compound, space group, system, functional, remark, result
TiNbVO6, Pc, -, "ML-r²SCAN, quasi-harmonic to first order", -, mean linear thermal expansion coefficient at room temperature from r2SCAN 6.0 ppm/K
Na2Rh2SnO6, C2/m, "neutral rhodium-site vacancy (V_Rh), Rh-rich", ML-r²SCAN, -, ΔEf 3.09 eV
Mg3Ag2Cd3, P-62m, (21-30) surface, an ML model of the study of adsorption in HSE06+D4 (starting from r²SCAN's structures), -, energy of adsorption of oxygen from D4-corrected HSE06 -0.93 eV
CsNaTe, P4/nmm, -, ML-r²SCAN, -, average electron effective mass 0.262 m0
film of Gd on diamond (110), -, -, ML-r²SCAN, -, γ_int 2.57 J/m2
K2C5O9N8, P-1, -, ML-r²SCAN, -, effective mass (holes) 15.8 m0
Te0.62Zr0.38 glass, -, -, ML-r²SCAN+rVV10, a learned potential made the glass, density (d) 5.75 g/cm³
YCuS2 (100) covered by Ag2ZnSiO4 (010), -, -, ML-r²SCAN+rVV10, this method failed a lab check, work of separation (WoS) 1.32 J/m2
Mg5Al5Ag4Pt6, Immm, "neutral platinum-site vacancy (V_Pt), Pt-rich", ML-r²SCAN, -, ΔEf 1.53 eV
NiPt2Sn6, P4bm, (100) surface, ML-r²SCAN, -, specific surface energy 0.73 J/m2
"silicon zirconium lanthanum oxynitride glass (Zr/(Si+Zr+La) = 0.19, La/(Si+Zr+La) = 0.15, N/(N+O) = 0.5)", -, -, ML-r²SCAN+rVV10, a learned potential made the glass, E_form -2.22 eV atom⁻¹
PbZr0.25Ti0.75O3/Sr0.5Pb0.5TiO3 interface on BiLuO3(001), -, -, an ML model of a dielectric-dependent hybrid with spin–orbit coupling, this method failed a lab check, ΔEv (PbZr0.25Ti0.75O3 relative to Sr0.5Pb0.5TiO3) 0.04 eV